Output of a DFT surrogate (not simulated directly):

Formula  Symmetry  Theory  Remark  Highest-frequency Γ mode without LO–TO splitting [cm^-1]
TbFe2Al  #164  ML-r2SCAN  without LO-TO splitting  323
DyNi(SeO4)(OH)3  #62  ML-r²SCAN+U  without LO-TO splitting  3775